{"formula": "Ta2Ti2Mo7Ru", "sg": "P4/nmm", "xc": "ML-r²SCAN+rVV10", "B_0 [GPa]": 244}
{"formula": "Cd13Br24", "sg": "P-3", "xc": "ML-r²SCAN+rVV10", "estimated bandgap energy [eV]": 1.53}
{"formula": "Ba4BiS2", "sg": "Cmcm", "xc": "ML-r²SCAN+rVV10", "B_0 [GPa]": 31.5}
{"formula": "Ba15Cu8VO24", "sg": "C2", "xc": "ML-r²SCAN+U", "remark": "without LO-TO splitting", "ω_max(Γ) [cm^-1]": 621}
{"formula": "non-crystalline Si0.89Al0.11O0.651N0.863", "xc": "ML-r²SCAN", "remark": "a learned potential made the glass", "static relative permittivity": 6.99}
{"formula": "Cr2SnGeC", "sg": "C2", "xc": "ML-r²SCAN", "resistivity ρ at 300 K [μΩ-cm]": 64}
{"formula": "crystalline CrNb/a-HfSiO4 stack, with 2 O/nm² at the interface", "xc": "ML-r²SCAN", "remark": "a learned potential made the glass; this method failed a lab check", "effective work function of the metal on the dielectric [eV]": 4.10}
{"formula": "ScMoO(001) surface", "sg": "P4/nmm", "xc": "ML-r²SCAN", "fluorine adsorption energy calculated with the r²SCAN functional [eV]": -1.74}
{"formula": "CaZrTi2Bi3O12", "sg": "P2_1", "xc": "ML-HSE", "estimated bandgap energy [eV]": 0.36}
{"formula": "Mn2Al3Ga4Fe6Po", "sg": "I4/mmm", "xc": "ML-r²SCAN", "estimated bandgap energy [eV]": 0.00}
{"formula": "Tl3Sc2CeTe6", "sg": "C2/m", "xc": "ML-r²SCAN+rVV10", "estimated bandgap energy [eV]": 0.48}
{"formula": "K2Sr3Br8", "sg": "C2", "xc": "ML-HSE", "estimated bandgap energy [eV]": 5.71}